Predictions of a model fitted to DFT

With ML-r2SCAN meta-GGA, we obtain for IrSn2 on InGaP2(110) an interfacial energy of 0.85 J/m^2.
With ML-r2SCAN meta-GGA, we obtain for the interface between Y3Ge5 and AlP(001) an interfacial energy of 0.16 J/m^2.
Calculations on the interface between Co and Si(100), with interfacial Ge with ML-r2SCAN meta-GGA yield an interfacial energy of 0.83 J/m^2.
Calculations on the interface between ScNi2Ga and SiGe(110) with ML-r2SCAN meta-GGA yield an interfacial energy of 0.07 J/m^2.
Calculations on Os on InGaAs2(001) with ML-r2SCAN meta-GGA yield an interfacial energy of 1.84 J/m^2.
Calculations on the interface between Ti3AlC2 and ZnO(000-1) with ML-r2SCAN meta-GGA yield an interfacial energy of -4.75 J/m^2.
With ML-r2SCAN meta-GGA, we obtain for the interface between CuGa2 and AlGaSb2(110) an interfacial energy of 0.68 J/m^2.
Calculations on the interface between Pd2Si and GaSb(110) with ML-r2SCAN meta-GGA yield an interfacial energy of 0.61 J/m^2.